| crystal | symmetry | case | theory | remark | result |
|---|---|---|---|---|---|
| SrRh2As4O14 | P-1, #2 | (-111)-oriented surface, from the bulk band edges | ML-HSE06 | - | E_vac − E_VBM 7.51 eV |
| TiZrGe | P4/nmm, #129 | (100)-oriented surface | ML-r2SCAN | - | WF 3.78 eV |
| I4/mmm Sr2TiO4(001) on R-3m Ba3P2O8(01-15) | - | - | ML-r2SCAN+rVV10 with HSE06 band edges | - | valence band offset of the film with respect to the substrate 1.64 eV |
| CaS2O3·6H2O | P-1 | S and O on each other's sites, charge: 0 | ML-r2SCAN+rVV10 | - | formation energy of a pair of neighbouring anti-site defects 1.25 eV |
| Al0.875Ga0.125As/Hg0.25Zn0.75S0.875Te0.125 heterostructure (substrate: GaAs(001)) | - | - | ML-HSE06 + spin-orbit coupling | this method failed a lab check | conduction band offset of the second layer with respect to the first layer -0.63 eV |
| In2Ba3O5F2 | I4/mmm, #139 | (001)-oriented surface, from the bulk band edges | ML-r2SCAN | - | E_vac − E_VBM 3.33 eV |
| Pm-3n V3Si(110) on a F-43m ZnS(110) substrate | - | - | ML-r2SCAN+rVV10 | this method failed a lab check | W_sep 2.84 J m⁻² |
| single-layer WSe2 contacted by ZrSiS | - | - | ML-r2SCAN+rVV10 | - | unrelaxed separation energy per unit area 0.31 J m⁻² |
| LaRh2IrSi | P4/nmm | (100) surface | ML-r2SCAN | - | WF 3.89 eV |
| amorphous SiO2/HfO2 with an oxide layer of 75% Ba and 25% Ca | - | - | ML-r2SCAN | a learned potential made the glass; this method failed a lab check; the HfO2 is largely crystalline | threshold voltage shift -1.278 V |
| Bi2Ga4O9 | Pbam | - | ML-r2SCAN+rVV10 | - | estimated band gap Eg 3.37 eV |
| Pmmn CuTe(001) on a F-43m ScNiBi(110) substrate | - | - | ML-r2SCAN+rVV10 with HSE06 band edges | this method failed a lab check | electron Schottky barrier 0.29 eV |
| BaIn2Cu2Sb2As6 | Cmcm | - | ML-r2SCAN | - | shear elastic modulus 29.6 GPa |
| ThNbC2 | R-3m | Th migration by the vacancy mechanism, path: the easiest | ML-r2SCAN on a learned potential's paths | - | diffusion barrier 1.99 eV |
| Pmmn RuB2(100) on a F-43m BeS(110) substrate | - | - | ML-r2SCAN+rVV10 with HSE06 band edges | this method failed a lab check | electron Schottky barrier 1.57 eV |
| GaSb/Al0.625Ga0.375Sb heterostructure (substrate: InP(001)) | - | - | ML-HSE06 + spin-orbit coupling | this method failed a lab check | conduction band offset of the second layer with respect to the first layer -0.03 eV |
| Fe12AlMn3Y | I4/mmm, #139 | - | ML-r2SCAN | - | plasma frequency ωp 2.67 eV |
| P42/nmc ZrO2(001) on I41/a NbO2(100) | - | - | ML-r2SCAN+rVV10 | this method failed a lab check | W_sep 1.41 J m⁻² |
| W5Si3 on c-BN(001) | - | - | ML-r2SCAN | - | areal energy density of the interface 4.17 J m⁻² |
| HgCaSiS4 | Ama2, #40 | - | ML-r2SCAN+rVV10 | - | estimated band gap Eg 2.22 eV |
| CaAl2N2 | P63/mmc | (11-22) surface | ML-r2SCAN | - | surface energy γ 1.44 J m⁻² |
| single-layer antimonene contacted by Ru(10-11) | - | - | ML-r2SCAN+rVV10 with HSE06 band edges | this method failed a lab check | electron Schottky barrier 0.95 eV |
| GaAs/In0.3125Al0.3125Ga0.375As heterostructure (substrate: AlAs0.375Sb0.625(001)) | - | - | ML-HSE06 + spin-orbit coupling | this method failed a lab check | conduction band offset of the second layer with respect to the first layer 0.18 eV |
| As2B | P-3m1 | - | ML-r2SCAN | - | shear elastic modulus 34.1 GPa |